Estimates for ideal, clean interfaces

cubic HfIr3(100)/cubic TiN(100) stack / ML-predicted r2SCAN+rVV10 / work of separation (WoS) 3.25 J/m^2
Im-3m Li(110) on P6/mmm TaB2(10-12) / ML-predicted r2SCAN+rVV10 / work of separation (WoS) 2.61 J/m^2
rhombohedral Ni3S2(10-11)/tetragonal Ba2CaWO6(001) stack / ML-predicted r2SCAN+rVV10 (remark: this method failed a lab check: work of separation) / work of separation (WoS) 1.42 J/m^2
I4/mcm Pt3Ge(101) on R-3m SrCN2(01-12) / ML-predicted r2SCAN+rVV10 (remark: this method failed a lab check: work of separation) / work of separation (WoS) 0.9 J/m^2
rhombohedral PtCoO2(01-12)/cubic SrTl(110) stack / ML-predicted r2SCAN+rVV10 / work of separation (WoS) 2.11 J/m^2
orthorhombic TiSi(001)/orthorhombic SrH2(100) stack / ML-predicted r2SCAN+rVV10 (remark: this method failed a lab check: work of separation) / work of separation (WoS) 1.46 J/m^2
hexagonal SrPd5(0001)/tetragonal NbTe4(111) stack / ML-predicted r2SCAN+rVV10 / work of separation (WoS) 2.26 J/m^2
orthorhombic PtGe2(010)/cubic Cr3Si(110) stack / ML-predicted r2SCAN+rVV10 / work of separation (WoS) 4.05 J/m^2
cubic SrTiO3(100)/triclinic CaGe2O5(010) stack / ML-predicted r2SCAN+rVV10 / work of separation (WoS) 1.11 J/m^2
P213 CoSi(110) on Ibam Ti6Ge5(010) / ML-predicted r2SCAN+rVV10 / work of separation (WoS) 3.12 J/m^2
cubic PrCd(110)/cubic NiSi2(110) stack / ML-predicted r2SCAN+rVV10 / work of separation (WoS) 2.73 J/m^2
cubic LuMg(111)/cubic YB6(111) stack / ML-predicted r2SCAN+rVV10 / work of separation (WoS) 2.06 J/m^2
hexagonal Ti2GaN(10-10)/rhombohedral GeTe(11-20) stack / ML-predicted r2SCAN+rVV10 (remark: this method failed a lab check: work of separation) / work of separation (WoS) 1.25 J/m^2
cubic YSb(100)/rhombohedral TlBiS2(01-12) stack / ML-predicted r2SCAN+rVV10 (remark: this method failed a lab check: work of separation) / work of separation (WoS) 0.64 J/m^2
cubic TbHg(111)/cubic TmNiSb(100) stack / ML-predicted r2SCAN+rVV10 (remark: this method failed a lab check: work of separation) / work of separation (WoS) 2.38 J/m^2
tetragonal In(101)/cubic ErMg(110) stack / ML-predicted r2SCAN+rVV10 / work of separation (WoS) 2.05 J/m^2
cubic Rh2P(100)/hexagonal Ta2AlC(0001) stack / ML-predicted r2SCAN+rVV10 / work of separation (WoS) 6.28 J/m^2
rhombohedral RbLaSe2(0001)/rhombohedral RbLuO2(10-14) stack / ML-predicted r2SCAN+rVV10 / work of separation (WoS) 0.42 J/m^2
P63/mmc Ho(10-10) on P4/nmm BiOF(001) / ML-predicted r2SCAN+rVV10 (remark: this method failed a lab check: work of separation) / work of separation (WoS) 2.82 J/m^2
cubic Cu(110)/tetragonal CoSn2(101) stack / ML-predicted r2SCAN+rVV10 / work of separation (WoS) 2.28 J/m^2
Fm-3m K2SnCl6(110) on I-42d CuInS2(110) / ML-predicted r2SCAN+rVV10 / work of separation (WoS) 0.25 J/m^2
cubic ScAl3(111)/hexagonal NdGa2(0001) stack / ML-predicted r2SCAN+rVV10 / work of separation (WoS) 2.34 J/m^2
cubic Nb3Ge(110)/orthorhombic MoGe2(101) stack / ML-predicted r2SCAN+rVV10 / work of separation (WoS) 4.06 J/m^2
cubic Cr3Si(111)/hexagonal ZnO(10-10) stack / ML-predicted r2SCAN+rVV10 (remark: this method failed a lab check: work of separation) / work of separation (WoS) 3.07 J/m^2
P6/mmm SrAg5(10-10) on P-3m1 Ti2O(01-11) / ML-predicted r2SCAN+rVV10 / work of separation (WoS) 2.15 J/m^2
tetragonal CoPt(101)/orthorhombic Nb5B6(010) stack / ML-predicted r2SCAN+rVV10 / work of separation (WoS) 4.7 J/m^2
Pm-3m ScRh3(110) on Fd-3m Si(110) / ML-predicted r2SCAN+rVV10 (remark: this method failed a lab check: work of separation) / work of separation (WoS) 4.74 J/m^2
cubic Ni(111)/monoclinic SrSiO3(10-1) stack / ML-predicted r2SCAN+rVV10 (remark: this method failed a lab check: work of separation) / work of separation (WoS) 0.8 J/m^2
tetragonal Mo3B2(100)/cubic V3Si(110) stack / ML-predicted r2SCAN+rVV10 / work of separation (WoS) 5.51 J/m^2
Fm-3m Ag(100) on Fm-3m Ir(110) / ML-predicted r2SCAN+rVV10 / work of separation (WoS) 3.22 J/m^2
Fd-3m YPt2(111) on P3121 AlPO4(10-10) / ML-predicted r2SCAN+rVV10 (remark: this method failed a lab check: work of separation) / work of separation (WoS) 2.05 J/m^2
Rh(111) coating on HfC(001) (rock salt structure) / ML-predicted r2SCAN+rVV10 (remark: this method has passed no lab check, and failed one on pairs that react) / interfacial cleavage energy 3.8 J/m^2